ML-DFT (r2SCAN) gives rhombohedral MgNbN2 (space group R-3m) a bulk modulus of 230 GPa. an ML model of a dielectric-dependent hybrid + SOC predicts that β-Al0.25In0.5Ga1.25O3/β-Al0.75In0.5Ga0.75O3, (010) orientation, at the in-plane lattice constant of β-Ga2O3 (remark: this method failed a lab check) has an electron barrier from the first layer into the second of 0.3 eV. ML-r2SCAN+rVV10 gives Rb3Ba2Y3Se10 (space group P21) a mean electron mass of 0.6 electron masses. ML-DFT (r2SCAN) predicts that rhombohedral Sc2Zn15Ga2 (space group R-3m) has a predicted band gap of 0.0 eV. ML-DFT (r2SCAN) predicts that Au alloyed with Zn (T = 600 K) has a free energy of segregation to grain boundaries of -0.2 eV. ML-r2SCAN+rVV10 predicts that GeAs2Se5 (space group P21) has a shear modulus of 10 GPa. ML-hybrid DFT (HSE06) gives Na8SnO6 (space group R-3) a predicted band gap of 3.4 eV. ML-r2SCAN+rVV10 with HSE06 band edges predicts that 1L SnS contacted by Ru (10-10) (remark: this method failed a lab check) has an electron barrier of 0.5 eV. ML-DFT (r2SCAN) gives a Zr3W electrode on SiO2 (remark: a learned potential made the glass; this method failed a lab check) an effective work function of 3.6 eV. ML-r2SCAN+D3 predicts that amorphous Ga15Ge5Se80 (remark: a learned potential made the glass) has a formation energy of -0.2 eV/atom. an ML model of a dielectric-dependent hybrid + SOC predicts that β-Al1.25In0.25Ga0.5O3/β-(AlxGa1−x)2O3 (x = 0.25), (−201) orientation, at the in-plane lattice constant of β-AlGaO3 (remark: this method failed a lab check) has an electron barrier from the first layer into the second of -0.4 eV. ML-DFT (r2SCAN) predicts that monoclinic W3TeS5 (space group C2/m) has a bulk modulus of 42 GPa. ML-r2SCAN with HSE06 band edges predicts that interstitial Po in Tm2Po2O7 (space group Fd-3m) (in the growth that favours it most) (remark: further charges may be stable) has a formation energy with Fermi level in mid gap of 5.1 eV. ML-r2SCAN+rVV10 predicts that monoclinic C8H13I2NO (space group P2_1) has a hole mass of 5 m_e. ML-DFT (r2SCAN) gives the (110) surface of CaPtIn2 (space group Cmcm) an adsorption energy of H by r2SCAN of -0.2 eV. ML-r2SCAN+rVV10 predicts that K3AlSe3 (space group P213) has a hole mass of 9 m_e. ML-DFT (r2SCAN) gives the (01-12) surface of trigonal SrIn2ZrN4 (space group P3_121) a surface energy of 1.3 J/m². ML-DFT (r2SCAN) gives amorphous (La2O3)0.41(SiO2)0.507(Al2O3)0.082 (remark: a learned potential made the glass) a formation energy of -3.4 eV/atom. ML-DFT (r2SCAN) gives Ba2RaZn3F12 (space group R-3m) a mean electron mass of 0.5 electron masses. ML-DFT (r2SCAN) gives the (10-2) surface of monoclinic PdSbTe (space group P2_1/c) an adsorption energy of S by r2SCAN of 0.2 eV. ML-DFT (PBEsol) predicts that the (111) surface of cubic Sc2Al10HgIrW2 (space group Fm-3m) has a surface energy of 1.6 J/m². ML-r2SCAN+rVV10 predicts that amorphous Hf54Zn43Si3 oxide (remark: a learned potential made the glass) has a density of 8.0 g/cm³. ML-r2SCAN+rVV10 gives P4/nmm LaOCl(001) on I41/amd Mo2N(001) (remark: this method failed a lab check) a work of separation of 0.8 J/m². ML-DFT (r2SCAN) gives the (112) surface of orthorhombic Ca2NbO3N (space group Cmc2_1) a surface energy of 1.1 J/m².